formula, space group, method, density of states at the Fermi energy [per eV per atom]
Mn7Fe, Fm-3m, ML-r2SCAN, 0.64
LaHf5Ga2, Immm, ML-r2SCAN, 0.8
Ga2CdBi2, P2_1/m, ML-r²SCAN+rVV10, 0.37
MoZn4Pd, F-43m, ML-r2SCAN, 0.44
RhSe4, P2_1/c, ML-r²SCAN+rVV10, 0.44
SmRe4Si2, P42/mnm, ML-r2SCAN, 0.50
Co3Cu2Au, P-3m1, ML-r2SCAN, 0.52
Pm12Ti10Si9Ni6N, C2/m, ML-r2SCAN, 0.58
Zn2Ga3Pt3Rh3S, C2/m, ML-r2SCAN, 0.30
Hf2Hg2Cu2InAl, P-4m2, ML-r2SCAN, 0.36
Al2Fe3Rh6O, P4_222, ML-r2SCAN, 0.32
PdIr6Au5, Immm, ML-r2SCAN, 1.0
Mn6InSb, P-6m2, ML-r2SCAN, 0.61
Sr5Cd5N13, P2/m, ML-r2SCAN, 0.20
BiHfGe2O8, I-4m2, ML-r2SCAN, 0.19
Zr2V3Ir, Amm2, ML-r2SCAN, 0.66